{"formula": "ScTiNb2Ni8Sb", "sg": "P3m1", "xc": "ML-r2SCAN, quasi-harmonic to first order", "mean linear thermal expansion coefficient at 300 K from r2SCAN [10⁻⁶/K]": 10}
{"formula": "Y3BiOF10", "sg": "Pm", "xc": "ML-r2SCAN0", "estimated band gap [eV]": 7.5}
{"formula": "Ag6GeO4(SeO4)", "sg": "I4_1/amd", "case": "(001) surface", "xc": "ML-r2SCAN meta-GGA", "γ_surf [J/m2]": 0.7}
{"formula": "Hf-terminated orthorhombic perovskite-structured SrHfO3(010)–Pb(001) interface", "xc": "ML-r2SCAN+rVV10 with HSE06 band edges", "n-type SBH [eV]": 2.5}